Values estimated by a neural network (not calculations).

We ran ML-r2SCAN+rVV10 on a dilute Mn impurity in Bi (space group R-3m, No. 166) and found that its heat of solution from its element is 1.04 eV.
We ran ML-r²SCAN on Lu3ZrNi4C16 (space group I-4m2) and found that its energy of formation is -0.12 eV/atom.
We ran ML-DD-RSH-CAM on Va_O in PdBaO2 (space group Cmcm, No. 63) (remark: further charges may be stable) and found that its transition level above valence band (+1/0) is 1.41 eV.
When Ta(110) on top of TaC(001) (rock salt type) is calculated with ML-r2SCAN+rVV10 (remark: this method failed a lab check), the work of separation is 3.85 J/m².